ZrMoBC (Cmcm) by ML-r2SCAN -> mean linear thermal expansion at 300 K 5.7 ppm/K
TiSi$_2$S$_6$ (P3) by ML-r2SCAN -> mean linear thermal expansion at 300 K 13.6 ppm/K
Sm3Sc2Ga4Ag6Pt4 (Immm) by ML-r2SCAN, quasi-harmonic to first order -> mean linear thermal expansion at 300 K by r2SCAN 14.4 10⁻⁶/K
AuAl5S8 (Pmmn) by ML-r2SCAN+rVV10 -> mean linear thermal expansion at 300 K 9.3 ppm/K
As2O5 (C2/c) by ML-r2SCAN, quasi-harmonic to first order -> mean linear thermal expansion at 300 K by r2SCAN 5.8 10⁻⁶/K
Ta$_2$Pt (Fd$\bar{3}$m) by ML-r2SCAN, quasi-harmonic to first order -> mean linear thermal expansion at 300 K by r2SCAN 6.1 10⁻⁶/K
PdHfO$_4$ (Pmn2$_1$) by ML-r2SCAN, quasi-harmonic to first order -> mean linear thermal expansion at 300 K by r2SCAN 4.1 10⁻⁶/K
Sc$_3$Co$_4$Ge$_4$ (Immm) by ML-r2SCAN, quasi-harmonic to first order -> mean linear thermal expansion at 300 K by r2SCAN 11.5 10⁻⁶/K